ZnBeO₂ (space group No. 33) / ML-r²SCAN (remark: without LO-TO splitting) / top zone-centre optical mode 789 cm^-1
amorphous Al₀.₃₈Si₀.₃₃Sr₀.₂₉O₀.₇₂₉N₀.₅₂₈ / ML-r²SCAN+rVV10 (remark: a learned potential made the glass) / formation energy -2.36 eV per atom
Ca3Ir4Si4 (space group I-43m) / ML-PBEsol + SOC / electrical resistivity at 300 K 153 μΩ-cm
amorphous Te₀.₆₇Ti₀.₃₃O₁.₇₆₉N₀.₁₅₄ / an ML model of a learned potential / mass per unit volume 4.54 g cm⁻³
amorphous Zn₀.₄₈Y₀.₂₆Pb₀.₂₆O₀.₆₈₈N₀.₂₉₅ / ML-r²SCAN+rVV10 (remark: a learned potential made the glass) / density (d) 6.32 g cm⁻³
Au₄PtAgNiZn (space group No. 123) / ML-r²SCAN / modulus of rigidity 35.2 GPa
monolayer WSe2 on Mo(110) / ML-r²SCAN+rVV10 / Wad (unrelaxed) 1.32 J/m2
VPt/c-BN(001) Schottky junction / ML-r²SCAN with HSE06 band edges (remark: this method failed a lab check) / electron injection barrier 3.34 eV
ZrSi3 on amorphous Al2O3 / ML-r²SCAN (remark: a learned potential made the glass) / W_sep (unrelaxed) 1.29 J/m2
AuPb₂/InAlAs₂(110) Schottky junction / ML-r²SCAN / interfacial energy 0.59 J/m2
amorphous Ge₂₉Si₁₂As₂₀Te₂₉Se₁₀ (at.%) / ML-r²SCAN+D3 (remark: a learned potential made the glass) / formation energy 0.03 eV per atom
Pt(001) on Zr-ended ZrB2(0001) (aluminium diboride structure) / ML-r²SCAN+rVV10 (remark: this method failed a lab check) / interface separation energy 6.20 J/m2
amorphous Ge₁₁Si₂₆Se₄₀S₂₃ (at.%) / ML-r²SCAN (remark: a learned potential made the glass) / static dielectric constant 6.90
Ag3PdGaO4 (space group P21/m), (10-2) surface / ML-r²SCAN / E_vac − EF 5.38 eV
Pt₄CuMnCa₂Ba (space group No. 74) / ML-r²SCAN / modulus of rigidity 40.2 GPa
corundum-type Nb₂Mg₄O₉, Mg and Nb on each other's sites, charge: 0 / ML-r²SCAN / energy cost of swapping two nearby atoms 1.81 eV
lithium chloride(100) slab (space group No. 225) / ML-r²SCAN / ionization potential 7.45 eV
ordered ZnTe₀.₂₅S₀.₇₅ (space group No. 215), vacancy-mediated sulfur self-diffusion, ion charge: -2, path: the easiest / ML-r²SCAN on a learned potential's paths / activation energy for migration 1.55 eV
Al2AsPO8 (space group Pmmm) / ML-DD-RSH-CAM / predicted bandgap energy 6.20 eV
Fe₄Rh₃Ru (space group No. 229) / ML-GGA-PBEsol / electrical resistivity at 300 K 7.4 μΩ-cm
Ca₂Ni₉Zr (space group No. 123) / ML-r²SCAN / modulus of rigidity 60 GPa
Cs3BiTe4 (space group Fdd2) / ML-r²SCAN+rVV10 / predicted bandgap energy 0.91 eV
Al₄Sc₂Ca₆O₁₅ (space group No. 5) / ML-r²SCAN / static k value 15.6
tin selenide (space group No. 62), bromine atom occupying a selenium lattice site / ML-HSE (remark: further charges may be stable) / ε(+1/0) − Ev 0.99 eV